# Approximate values from a learned model (not simulated directly)

[ML-r²SCAN+rVV10] Ca2MgN2 (space group I4/mmm, #139), (110)-oriented surface: ionization potential = 3.40 eV
[ML-r²SCAN] Ba5Si2Sn3As4P6 (space group Pccm), (010) surface: ionization potential = 3.45 eV
[ML-r²SCAN+rVV10] AgBI4 (space group I-4, #82), (301)-oriented surface: ionization potential = 6.17 eV
[ML-r²SCAN] La4ThTi2O12 (space group C2/m, #12), (11-2)-oriented surface: ionization potential = 5.77 eV